Learned estimates of DFT results for materials that may not exist (not first-principles results):

ML-r²SCAN with HSE06's shift predicts that a-Sb0.07Te0.84Se0.09 (remark: a learned potential made the glass; this method failed a lab check) has a predicted Tauc gap of 0.5 eV.
ML-r²SCAN with HSE06's shift gives a-SiCaYOxNy (Si:Ca:Y = 68:26:6, O:N = 53:47) (remark: a learned potential made the glass; this method failed a lab check) a predicted Tauc gap of 4.9 eV.
ML-r²SCAN with HSE06's shift predicts that a-Ag0.04As0.35Se0.61 (remark: a learned potential made the glass; this method failed a lab check) has a predicted Tauc gap of 1.4 eV.
ML-r²SCAN with HSE06's shift predicts that amorphous Hf89Se11 oxide (remark: a learned potential made the glass; this method failed a lab check) has a predicted Tauc gap of 4.9 eV.
ML-r²SCAN with HSE06's shift gives amorphous Ge13Sb15Se72 (remark: a learned potential made the glass; this method failed a lab check) a predicted Tauc gap of 1.5 eV.
ML-r²SCAN with HSE06's shift gives a-Pb0.52Bi0.48O1.24 (remark: a learned potential made the glass; this method failed a lab check) a predicted Tauc gap of 2.8 eV.
ML-r²SCAN with HSE06's shift predicts that a-Sb0.23Te0.25Se0.52 (remark: a learned potential made the glass; this method failed a lab check) has a predicted Tauc gap of 0.9 eV.
ML-r²SCAN with HSE06's shift gives a-SiZrLaOxNy (Si:Zr:La = 74:17:9, O:N = 25:75) (remark: a learned potential made the glass; this method failed a lab check) a predicted Tauc gap of 3.6 eV.
ML-r²SCAN with HSE06's shift predicts that a-Ge0.35Se0.48S0.17 (remark: a learned potential made the glass; this method failed a lab check) has a predicted Tauc gap of 1.6 eV.
ML-r²SCAN with HSE06's shift predicts that a-Hf0.6B0.26Zr0.14O1.87 (remark: a learned potential made the glass; this method failed a lab check) has a predicted Tauc gap of 5.5 eV.
ML-r²SCAN with HSE06's shift gives a-Ge0.14Si0.2Te0.66 (remark: a learned potential made the glass; this method failed a lab check) a predicted Tauc gap of 0.8 eV.
ML-r²SCAN with HSE06's shift predicts that amorphous Hf50Bi27Nb23 oxide (remark: a learned potential made the glass; this method failed a lab check) has a predicted Tauc gap of 4.0 eV.
ML-r²SCAN with HSE06's shift predicts that a-Zr0.49Ta0.19Si0.16Nb0.16O2.175 (remark: a learned potential made the glass; this method failed a lab check) has a predicted Tauc gap of 4.6 eV.
ML-r²SCAN with HSE06's shift predicts that a-Zn0.54W0.3Sn0.1In0.06O1.73 (remark: a learned potential made the glass; this method failed a lab check) has a predicted Tauc gap of 3.8 eV.
ML-r²SCAN with HSE06's shift gives a-Al0.53Y0.39Hf0.08O1.54 (remark: a learned potential made the glass; this method failed a lab check) a predicted Tauc gap of 5.8 eV.
ML-r²SCAN with HSE06's shift predicts that amorphous Ge33Sb8Se39Te20 (remark: a learned potential made the glass; this method failed a lab check) has a predicted Tauc gap of 0.9 eV.
ML-r²SCAN with HSE06's shift gives a-Ge0.12Sb0.31Se0.16S0.41 (remark: a learned potential made the glass; this method failed a lab check) a predicted Tauc gap of 1.5 eV.
ML-r²SCAN with HSE06's shift gives a-Hf0.68Ta0.16Al0.16O2 (remark: a learned potential made the glass; this method failed a lab check) a predicted Tauc gap of 5.1 eV.
ML-r²SCAN with HSE06's shift predicts that amorphous Ga16Ge14Te70 (remark: a learned potential made the glass; this method failed a lab check) has a predicted Tauc gap of 0.7 eV.
ML-r²SCAN with HSE06's shift gives a-SiBOxNy (Si:B = 59:41, O:N = 67:33) (remark: a learned potential made the glass; this method failed a lab check) a predicted Tauc gap of 5.4 eV.
ML-r²SCAN with HSE06's shift predicts that amorphous Si74Al26 oxynitride with 36% N (remark: a learned potential made the glass; this method failed a lab check) has a predicted Tauc gap of 5.5 eV.
ML-r²SCAN with HSE06's shift gives a-Si0.67Zr0.27P0.06O2.03 (remark: a learned potential made the glass; this method failed a lab check) a predicted Tauc gap of 6.0 eV.
ML-r²SCAN with HSE06's shift predicts that amorphous Hf58Nb33Y9 oxide (remark: a learned potential made the glass; this method failed a lab check) has a predicted Tauc gap of 4.4 eV.
ML-r²SCAN with HSE06's shift predicts that amorphous Sc68Zr17Ge15 oxide (remark: a learned potential made the glass; this method failed a lab check) has a predicted Tauc gap of 5.3 eV.
ML-r²SCAN with HSE06's shift gives amorphous Ta60Nb20Zr14Hf6 oxide (remark: a learned potential made the glass; this method failed a lab check) a predicted Tauc gap of 4.5 eV.
ML-r²SCAN with HSE06's shift gives a-Ge0.26As0.26S0.48 (remark: a learned potential made the glass; this method failed a lab check) a predicted Tauc gap of 1.6 eV.
ML-r²SCAN with HSE06's shift predicts that amorphous Sn74Zn16W10 oxide (remark: a learned potential made the glass; this method failed a lab check) has a predicted Tauc gap of 2.8 eV.
ML-r²SCAN with HSE06's shift gives a-Si0.23Se0.11S0.66 (remark: a learned potential made the glass; this method failed a lab check) a predicted Tauc gap of 2.6 eV.
ML-r²SCAN with HSE06's shift gives a-Y0.08Si0.16Sb0.36S0.4 (remark: a learned potential made the glass; this method failed a lab check) a predicted Tauc gap of 0.9 eV.
ML-r²SCAN with HSE06's shift gives amorphous Nb70Ti21Hf6Ta3 oxide (remark: a learned potential made the glass; this method failed a lab check) a predicted Tauc gap of 4.1 eV.
ML-r²SCAN with HSE06's shift predicts that amorphous Sb31As7S26Ge36 (remark: a learned potential made the glass; this method failed a lab check) has a predicted Tauc gap of 0.4 eV.
ML-r²SCAN with HSE06's shift gives a-Y0.12As0.54Se0.34 (remark: a learned potential made the glass; this method failed a lab check) a predicted Tauc gap of 1.3 eV.